ML-r2SCAN+rVV10 predicts that a neutral Sb vacancy defect in ordered InSb0.5P0.5 in I-42d (Sb-rich) has a formation enthalpy of 2.71 eV.
ML-r²SCAN gives a neutral O vacancy defect in WLu2O6 in P321 (O-rich) a formation enthalpy of 5.89 eV.
ML-GGA-PBEsol predicts that a neutral O vacancy in Sm2AgNbO7 in Imma (O-rich) has a formation enthalpy of 0.75 eV.
ML-r2SCAN+rVV10 gives a neutral As vacancy defect in Al2Ca3As4 in Cm (As-rich) a formation enthalpy of 3.24 eV.